{"formula": "gadolinium monosilicide/4H-SiC(0001) Schottky contact", "xc": "ML-r²SCAN with HSE06 band edges", "remark": "this method failed a lab check; 4f levels left out", "n-type Schottky barrier [eV]": 1.0}